Surrogate-model predictions

1. Fm-3m K2PdCl6(110) on F-43m GaP(110): ML-predicted r2SCAN+rVV10 work of separation (WoS) 0.67 J m⁻²
2. C2/m NbAs2 (20-1) covered by P6/mmm LaZn5 (10-10): ML-predicted r2SCAN+rVV10 work of separation (WoS) 2.61 J m⁻²
3. film of Rh (111) on anatase-structured TiO2 (101): ML-predicted r2SCAN+rVV10 (remark: this method failed a lab check: a work of adhesion's change between two substrates) interfacial cleavage energy 1.2 J m⁻²
4. Pnnm CrB4 (101) covered by P63/mcm Hf5Si3 (10-10): ML-predicted r2SCAN+rVV10 work of separation (WoS) 4.01 J m⁻²
5. F-43m CdTe(111)B on R-3m KNdTe2(0001): ML-predicted r2SCAN+rVV10 work of separation (WoS) 0.51 J m⁻²
6. NiAl(110) on ZrSiO4(100) (zircon structure): ML-predicted r2SCAN+rVV10 (remark: this method failed a lab check: a work of adhesion's change between two substrates) interfacial cleavage energy 0.9 J m⁻²
7. film of RuAl (110) on O-ended PtCoO2 (0001): ML-predicted r2SCAN+rVV10 (remark: this method has passed no lab check, and failed one on pairs that react) interfacial cleavage energy 3.62 J m⁻²
8. Imm2 Cu2SnTe3 (010) covered by Fm-3m Ir (100): ML-predicted r2SCAN+rVV10 work of separation (WoS) 2.58 J m⁻²
9. P6322 Ni3N (0001) covered by P-3m1 SiTe2 (0001): ML-predicted r2SCAN+rVV10 work of separation (WoS) 2.56 J m⁻²
10. Fddd TiGe2 (010) covered by P63/mmc AlTi4N3 (0001): ML-predicted r2SCAN+rVV10 work of separation (WoS) 4.26 J m⁻²
11. Fm-3m LaTe (100) covered by P21/m HfTe3 (001): ML-predicted r2SCAN+rVV10 work of separation (WoS) 1.28 J m⁻²
12. Fm-3m K2Pt (111) covered by P63/mmc Mo2GaC (0001): ML-predicted r2SCAN+rVV10 (remark: this method failed a lab check: work of separation) work of separation (WoS) 1.87 J m⁻²
13. Pca21 CoAsS (120) covered by Fd-3m Ge (110): ML-predicted r2SCAN+rVV10 work of separation (WoS) 1.27 J m⁻²
14. P63/mmc Ru2B3 (10-12) covered by Pm-3m SmRh (110): ML-predicted r2SCAN+rVV10 work of separation (WoS) 3.67 J m⁻²
15. I-42d CaGeN2 (110) covered by P21/m MoTe2 (001): ML-predicted r2SCAN+rVV10 (remark: this method failed a lab check: work of separation) work of separation (WoS) 0.42 J m⁻²
16. Fm-3m RbH (110) covered by I-43d Y2C3 (110): ML-predicted r2SCAN+rVV10 (remark: this method failed a lab check: work of separation) work of separation (WoS) 1 J m⁻²
17. P-6m2 LiPd(0001) on F-43m ZnTe(111)A: ML-predicted r2SCAN+rVV10 (remark: this method failed a lab check: work of separation) work of separation (WoS) 1.08 J m⁻²
18. P6/mmm YSi2(11-20) on I4/mcm Ta5Ge3(110): ML-predicted r2SCAN+rVV10 work of separation (WoS) 3.08 J m⁻²
19. P4mm PbTiO3(100) on P-4m2 InGaAs2(100) [zincblende (110)]: ML-predicted r2SCAN+rVV10 work of separation (WoS) 0.73 J m⁻²
20. Fm-3m SrS(100) on Fm-3m CaO(100): ML-predicted r2SCAN+rVV10 work of separation (WoS) 0.47 J m⁻²
21. R-3m RbLuS2(10-11) on P42/mnm ZnF2(100): ML-predicted r2SCAN+rVV10 work of separation (WoS) 0.67 J m⁻²
22. Fm-3m Pd (100) covered by Imm2 Cu2GeTe3 (121): ML-predicted r2SCAN+rVV10 work of separation (WoS) 2.76 J m⁻²
23. Fm-3m Mg2Si (111) covered by R-3m CdCl2 (0001): ML-predicted r2SCAN+rVV10 work of separation (WoS) 0.28 J m⁻²
24. R-3m KHoS2 (0001) covered by P63/mmc MoS2 (0001): ML-predicted r2SCAN+rVV10 work of separation (WoS) 0.25 J m⁻²
25. Fm-3m Au (100) covered by P6/mmm NbB2 (10-11): ML-predicted r2SCAN+rVV10 work of separation (WoS) 2.64 J m⁻²
26. Fm-3m YSb (100) covered by P4/mbm Nb3B2 (110): ML-predicted r2SCAN+rVV10 work of separation (WoS) 2.43 J m⁻²
27. Ibam SiSe2 (110) covered by Pnma Sb2Se3 (100): ML-predicted r2SCAN+rVV10 work of separation (WoS) 0.17 J m⁻²
28. Fd-3m Bi2Ru2O7 (100) covered by I4/mcm Fe2B (001): ML-predicted r2SCAN+rVV10 work of separation (WoS) 2.37 J m⁻²
29. R-3m Ca2PI (10-14) covered by Fm-3m SnTe (110): ML-predicted r2SCAN+rVV10 work of separation (WoS) 0.59 J m⁻²
30. Pnma CaSc2O4 (001) covered by Cmcm BaPd (010): ML-predicted r2SCAN+rVV10 (remark: this method failed a lab check: work of separation) work of separation (WoS) 0.95 J m⁻²
31. P63/mmc Ti3SiC2 (0001) covered by P63/mmc Ta2AlC (0001): ML-predicted r2SCAN+rVV10 work of separation (WoS) 6.09 J m⁻²
32. I4/mcm Ta2B (001) covered by P-421c Pd4Se (001): ML-predicted r2SCAN+rVV10 work of separation (WoS) 4.9 J m⁻²